Estimates, from a fitted model

Columns: ML-estimated electron effective mass [m₀]; ML-estimated characteristic Debye temperature [K]; ML-estimated band gap E_g [electron-volts]; ML-estimated volume per atom [Å³]; ML-estimated static dielectric constant
hexagonal YbZn2GaO5 (P6_3/mmc) | 4.7 418 3.5 11.9 12
Hg0.4Mg0.6Te | 0.13 161 1.4 33 12
orthorhombic BaSrTa2S7 (Immm) | 0.51 243 1.4 24 36
InFeZn2O5 | 2.9 456 2.2 11.6 13
ZnGeSb2 | 0.032 259 0.54 28 17
GeC | 0.38 741 2.6 11.9 10
Sr2Ho0.26Dy0.74RuO6 | 1.1 426 1.5 13.7 21
BaSc2Te4 | 0.54 206 1.0 32 18
Te2Sn3Se8 | 0.27 175 1.1 27 31
K4Cu9Te7 | 0.25 173 1.0 24 12
SrBe3Te4 | 0.45 248 2.4 25 10
B2ZnSe4 | 0.64 324 3.1 18.9 9
InSn9N13 | 0.14 468 1.8 13.1 18
PtBr3.95O0.05 | 2.2 122 1.3 29 5.6
ZnGe2 | 0.18 297 0.74 20 25
Mg12Pd3O17 | 2.2 620 2.4 10.0 10
ScGaNi3O6 | 0.68 547 3.5 10.3 11
BaZrSe3 | 0.34 223 1.1 28 57
KLi2ErIn2S6 | 0.46 262 3.1 23 12
MgZn3HgIn2S8 | 0.21 255 2.5 22 10
BaPd(BrO3)4 | 8 210 2.3 16.5 6.5
TlGaCa2O5 | 0.35 380 3.0 13.4 13
cubic Ba3N2 (Ia-3) | 0.35 168 0.8 28 32
NaCdSb | 0.15 179 0.50 27 23